Learned estimates of DFT results (not simulated directly):

Calculations on monoclinic Au5AgGe (C2, #5) with ML-PBEsol + SOC yield a resistivity at 300 K of 17.4 μΩ cm.
With ML-DFT-PBEsol, we obtain for tetragonal Ca2Sc6Zn3CuPd24 (P4/mmm, #123) a resistivity at 300 K of 12.2 μΩ cm.
With ML-PBEsol + SOC, we obtain for rhombohedral Co3Si4Sn2Ir4 (R-3m, #166) a resistivity at 300 K of 20.9 μΩ cm.
Calculations on rhombohedral Zr4W3 (R-3m, #166) with ML-DFT-r2SCAN yield a resistivity at 300 K of 44.3 μΩ cm.
With ML-DFT-r2SCAN, we obtain for orthorhombic Ti8AlGaFeNi3Ru2 (Pmmm, #47) a resistivity at 300 K of 57 μΩ cm.
Calculations on Sc2RuAl (Fm-3m) with ML-DFT-r2SCAN yield a resistivity at 300 K of 18.1 μΩ cm.
Calculations on trigonal Al4Zn2Ga3Ru3 (P-3m1, #164) with ML-DFT-PBEsol yield a resistivity at 300 K of 20.6 μΩ cm.
Calculations on cubic In3Ru2 (P4132, #213) with ML-DFT-r2SCAN yield a resistivity at 300 K of 100 μΩ cm.